MnVBiO6 [Pbcn, orthorhombic] was studied in ML-HSE06, on the structure from r2SCAN+U, where its clamped-ion dielectric permittivity ε(∞) equals 7.02.
Within ML-r2SCAN+U+rVV10 and HSE06, Rb2Ag4Hg3I4Br8 [P21, monoclinic] is found to have a clamped-ion dielectric permittivity ε(∞) of 4.06.
Within ML-r2SCAN, Tb5O4(SO3)2Cl3 [C2/m, monoclinic] is found to have a clamped-ion dielectric permittivity ε(∞) of 3.56.
Within ML-HSE06, on the structure from r2SCANh, Pr2Si2O5S2 [P-1] is found to have an ion-clamped dielectric constant from the HSE06 hybrid functional of 3.90.
Within ML-HSE06, Sn3(PO4)P [P3, trigonal] is found to have a clamped-ion dielectric permittivity ε(∞) of 5.37.
PbF2 (lead difluoride) [Fm-3m, cubic] was studied in ML-PBE0, where its clamped-ion dielectric permittivity ε(∞) equals 3.04.
Sr2Ca2La5Mg2Sb3O21 [P21, monoclinic] was studied in ML-r2SCANh, where its clamped-ion dielectric permittivity ε(∞) equals 3.82.
CoRhF6 [P-1, triclinic] was studied in ML-HSE06, where its clamped-ion dielectric permittivity ε(∞) equals 3.89.
C13H12S2 [P21212, orthorhombic] was studied in ML-HSEsol, where its clamped-ion dielectric permittivity ε(∞) equals 3.07.
Within ML-HSE06, on the structure from r2SCAN, SrTeO3·H2O [P21/c] is found to have a clamped-ion dielectric permittivity ε(∞) of 3.01.
Mg8Cd7ZnO16 [P-1, triclinic] was studied in ML-r2SCAN and HSE06, where its clamped-ion dielectric permittivity ε(∞) equals 3.89.
Sc2GeS5 [Imm2, orthorhombic] was studied in ML-HSE06, where its clamped-ion dielectric permittivity ε(∞) equals 5.78.
BiSc(PO4)2 [P-3m1, trigonal] was studied in ML-HSE06, where its clamped-ion dielectric permittivity ε(∞) equals 3.36.
Within ML-r2SCAN, CsNa2Sc(PO4)2 [P-3m1, trigonal] is found to have a clamped-ion dielectric permittivity ε(∞) of 2.75.
Within ML-r2SCANh, Mg2GeSiN4 [P21/c, monoclinic] is found to have a clamped-ion dielectric permittivity ε(∞) of 4.13.
Within ML-r2SCAN, ordered Mg0.5Cd0.5As2 [P2221, orthorhombic] is found to have a r2SCAN electronic dielectric constant of 9.9.
AcTe3MoBrO13 [C2/c, monoclinic] was studied in ML-r2SCAN, where its clamped-ion dielectric permittivity ε(∞) equals 3.99.
Within ML-r2SCAN, MgCN2 (magnesium carbodiimide) [I-42d, tetragonal] is found to have a clamped-ion dielectric permittivity ε(∞) of 2.88.
Li2RuTeO6 [Cm] was studied in ML-HSE06, where its clamped-ion dielectric permittivity ε(∞) equals 4.84.
FeGaSO6 [P-31c, trigonal] was studied in ML-r2SCAN+U and HSE06, where its clamped-ion dielectric permittivity ε(∞) equals 4.38.
CsReOF6 [P21/c, monoclinic] was studied in ML-HSE06, where its clamped-ion dielectric permittivity ε(∞) equals 2.24.
InF3 (indium(III) fluoride) [C2/m, monoclinic] was studied in ML-r2SCAN, where its r2SCAN electronic dielectric constant equals 2.12.
Y17Fe6SbO36 [P1, triclinic] was studied in ML-r2SCAN and HSE06, where its clamped-ion dielectric permittivity ε(∞) equals 4.04.
Ca4GeSi3O8(OH)8 [P2, monoclinic] was studied in ML-r2SCAN, where its r2SCAN electronic dielectric constant equals 2.72.